Ca4Zn4Ni3W9C4 [R3m] | ML-DFT (r2SCAN) | B_0 152 GPa
Zn impurity in Ni at T = 900 K | ML-DFT (r2SCAN) | GB segregation free energy -0.17 eV
Sr0.5Ca0.5Zr0.75Sn0.25O3/Ba0.5Sr0.5Hf0.75Ti0.25O3 heterojunction, (001) orientation, at the in-plane lattice constant of Ba0.5Sr0.5HfO3 | an ML model of a dielectric-dependent hybrid+SOC (remark: this method failed a lab check) | VBO (first layer − the second layer) -0.36 eV
orthorhombic ClNaSi3 [Pmn21, no. 31] | ML-hybrid DFT (HSE06) | estimated bandgap 1.27 eV
Hg0.1875Zn0.8125S0.4375Se0.5625/Si1−xGex (x = 0.84375) heterojunction, (001) orientation, at the in-plane lattice constant of Ge | ML-HSE06+SOC (remark: this method failed a lab check) | CBO (second layer − the first layer) 0.26 eV
SrPtUO6 [P-31c], (20-21) surface, from the bulk band edges | ML-DFT (r2SCAN) | ionisation energy 6.08 eV
B8As7P [F-43m], As and B on each other's sites, charge: 0 | ML-r2SCAN+rVV10 | swap energy ΔE_swap for two nearby atoms 3.20 eV
Mg6VCu4AgO12 [P6222], V vacancy, in the growth that favours it most | ML-r2SCAN with HSE06 band edges (remark: further charges may be stable) | defect formation energy at mid-gap 2.76 eV
rhombohedral Mg3MoO6 [R3, no. 146], neutral V_{Mg}, Mg-rich regime | ML-DFT (r2SCAN) | defect formation energy 8.57 eV
Pb(111)/Pd-terminated PdCoO2(0001) (delafossite structure) interface | ML-r2SCAN+rVV10 (remark: this method failed a lab check) | interfacial cleavage energy 3.20 J/m²
a-Al0.59Si0.21Ti0.2O0.68N0.68 | ML-DFT (r2SCAN) (remark: a learned potential made the glass) | static dielectric constant ε_0 12.2
LaNb gate electrode on HfO2 | ML-DFT (r2SCAN) (remark: a learned potential made the glass) | unrelaxed work of adhesion 2.85 J/m²